ML estimates (not first-principles results).

ML-HSE06 with spin–orbit coupling run on GaAsSb (Sb fraction 0.625)/In0.8125Al0.1875As0.75Sb0.25 heterojunction, (001) orientation, at the in-plane lattice constant of GaSb (remark: this method failed a lab check) finished: electron barrier from the first layer into the second = -0.21 eV
ML-r²SCAN+U run on cubic Cd3Co3Sc2O12 (space group Ia-3d, no. 230) finished: shear modulus = 46.0 GPa
ML-r²SCAN+rVV10 run on cubic YH2(111)/orthorhombic Y3TaO7(010) interface (remark: this method failed a lab check) finished: work of separation = 1.12 J/m²
ML-r²SCAN run on WFe4B2P (space group I4/mcm) finished: shear modulus = 113 GPa